Surrogate-model predictions

Crystal	Symmetry	System	Method	Result
LiTaO3	-	interstitially diffusing As carrying total charge +3, rhombohedral	ML-predicted r2SCAN	long-range migration barrier 2.15 eV
zinc-blende ZnTe	-	+1 state of interstitial W	estimated HSE06	migration energy 1.2 eV
rutile SnO2	-	Be on the Sn site paired with a Sn vacancy carrying total charge -6	ML-estimated r2SCAN	long-range migration barrier 1.84 eV
CaF2	Fm-3m	0 state of vacancy-mediated S_F (V_F partner), fluorite-type	ML-HSE06	activation energy for migration 1.51 eV
litharge-type SnO	-	+2 state of mobile interstitial C	ML-estimated HSE06	migration barrier 1.16 eV
ZrSiO4	I41/amd	Br_O bound to a nearest-neighbour O vacancy [+3], zircon-type	ML-HSE06	activation energy for migration 2.77 eV
Si2N2O	Cmc21	vacancy-mediated C diffusion, orthorhombic, on N's site, paired with a vacancy of N, charge 0	ML-r2SCAN	migration barrier 4.6 eV
MgO	Fm-3m	As migration by the interstitial mechanism, rock-salt, charge +1	ML-predicted r2SCAN	hopping barrier for long-range diffusion 0.95 eV
WSe2	-	interstitial Ru atoms in the +2 charge state, bulk 2H	ML-predicted r2SCAN	hopping barrier for long-range diffusion 1.53 eV
4H-SiC	-	Ca on the Si site paired with a Si vacancy [-2]	estimated HSE06	activation energy for migration 3.83 eV
SiO2	P3221	As_O-V_O pair, q = +1, α-quartz	surrogate r2SCAN	hopping barrier for long-range diffusion 3.99 eV
La2O3	P-3m1	S migration by the interstitial mechanism, hexagonal, charge 0	surrogate HSE06	migration barrier 0.94 eV
BeO	P63mc	Ge migration by the vacancy mechanism, wurtzite, on Be's site, paired with a vacancy of Be, charge -2	ML-HSE06	hopping barrier for long-range diffusion 2.21 eV
ZnSe	-	Br interstitial in charge state +1, zinc-blende	ML-HSE06	migration energy 0.66 eV
TiO2	-	Cr interstitial [+6], rutile	ML-HSE06	migration barrier 0.86 eV
Al2O3	R-3c	mobile interstitial P carrying total charge +3, corundum	surrogate r2SCAN	long-range migration barrier 2.78 eV